# Values estimated by a neural network for known or invented materials (not simulated directly)

ML-r²SCAN run on amorphous 82Ta2O5–12Al2O3–6Sc2O3 (mol%) (remark: a learned potential made the glass) finished: static dielectric constant = 16.7
ML-r²SCAN run on a-Si0.9B0.05Mg0.05O1.624N0.201 (remark: a learned potential made the glass) finished: static dielectric constant = 4.43